Within ML-r2SCAN meta-GGA, Ti4SiN2 (space group Cmcm) is found to have an electron-phonon resistivity at 300 K of 48 μΩ-cm. Within ML-r2SCAN meta-GGA, ZrNbMn4 (space group F-43m) is found to have an electron-phonon resistivity at 300 K of 92 μΩ-cm. Ca2MnGaC (space group P4/mmm) was studied in ML-PBEsol + spin-orbit coupling, where its electron-phonon resistivity at 300 K equals 41.3 μΩ-cm. yttrium disilicide (space group #141) was studied in ML-GGA-PBEsol, where its electron-phonon resistivity at 300 K equals 22.7 μΩ-cm. Within ML-r2SCAN meta-GGA, Y5IrAu9 (space group #107) is found to have an electron-phonon resistivity at 300 K of 20.2 μΩ-cm. Zn4Pd3Pt7 (space group #70) was studied in ML-r2SCAN meta-GGA, where its electron-phonon resistivity at 300 K equals 20.9 μΩ-cm. Ti8ON3 (space group #11) was studied in ML-GGA-PBEsol, where its electron-phonon resistivity at 300 K equals 52 μΩ-cm. Ir3Hf (space group P63/mmc) was studied in ML-GGA-PBEsol, where its electron-phonon resistivity at 300 K equals 20.8 μΩ-cm. HfTa (space group P4/mmm) was studied in ML-r2SCAN meta-GGA, where its electron-phonon resistivity at 300 K equals 39.5 μΩ-cm. Within ML-r2SCAN meta-GGA, Li4Zr3Mo2W2C9 (space group #23) is found to have an electron-phonon resistivity at 300 K of 56 μΩ-cm. Within ML-r2SCAN meta-GGA, Ce3AlAg3Sn6Pd12 (space group #160) is found to have an electron-phonon resistivity at 300 K of 49 μΩ-cm. Sr21La6O26 (space group R3m) was studied in ML-r2SCAN meta-GGA, where its electron-phonon resistivity at 300 K equals 51 μΩ-cm. Within ML-r2SCAN meta-GGA, YbSc2Sn2 (space group #139) is found to have an electron-phonon resistivity at 300 K of 54 μΩ-cm. Within ML-r2SCAN meta-GGA, Hf2TiB4N (space group R-3m) is found to have an electron-phonon resistivity at 300 K of 11.6 μΩ-cm. Within ML-r2SCAN meta-GGA, WOs3 (space group P63/mmc) is found to have an electron-phonon resistivity at 300 K of 18.7 μΩ-cm. Pd5HgSi (space group #123) was studied in ML-r2SCAN meta-GGA, where its electron-phonon resistivity at 300 K equals 8.0 μΩ-cm. Sm2PtP2 (space group #194) was studied in ML-r2SCAN meta-GGA, where its electron-phonon resistivity at 300 K equals 54 μΩ-cm. Within ML-r2SCAN meta-GGA, Nb2VN3 (space group #4) is found to have an electron-phonon resistivity at 300 K of 51 μΩ-cm. Within ML-GGA-PBEsol, SrZr10Co2Si2Ge8 (space group #139) is found to have an electron-phonon resistivity at 300 K of 82 μΩ-cm. NiRuS (space group #129) was studied in ML-r2SCAN meta-GGA, where its electron-phonon resistivity at 300 K equals 24.3 μΩ-cm. Within ML-r2SCAN meta-GGA, Ti4Mn2N (space group #227) is found to have an electron-phonon resistivity at 300 K of 125 μΩ-cm. niobium trisulfide (space group #11) was studied in ML-PBEsol + spin-orbit coupling, where its electron-phonon resistivity at 300 K equals 79 μΩ-cm. Within ML-r2SCAN meta-GGA, Sc2Hf3Sb3 (space group #63) is found to have an electron-phonon resistivity at 300 K of 70 μΩ-cm. La2HfB6 (space group #191) was studied in ML-GGA-PBEsol, where its electron-phonon resistivity at 300 K equals 22.1 μΩ-cm. Within ML-GGA-PBEsol, MgCu2Ge (space group #63) is found to have an electron-phonon resistivity at 300 K of 10.9 μΩ-cm. Within ML-r2SCAN meta-GGA, La3Cu4Si2Ir12 (space group #139) is found to have an electron-phonon resistivity at 300 K of 58 μΩ-cm. In3Si3PtRh (space group #26) was studied in ML-r2SCAN meta-GGA, where its electron-phonon resistivity at 300 K equals 29.7 μΩ-cm. CaBeSn (space group #194) was studied in ML-r2SCAN meta-GGA, where its electron-phonon resistivity at 300 K equals 51 μΩ-cm. Within ML-PBEsol + spin-orbit coupling, Sc23Ge6Os5C19 (space group Cm) is found to have an electron-phonon resistivity at 300 K of 104 μΩ-cm. Within ML-r2SCAN meta-GGA, Ti3Pd7 (space group Pmmm) is found to have an electron-phonon resistivity at 300 K of 45.7 μΩ-cm. SmCuSi (space group #127) was studied in ML-r2SCAN meta-GGA, where its electron-phonon resistivity at 300 K equals 47 μΩ-cm. Within ML-r2SCAN meta-GGA, TiGe (space group #63) is found to have an electron-phonon resistivity at 300 K of 33.0 μΩ-cm.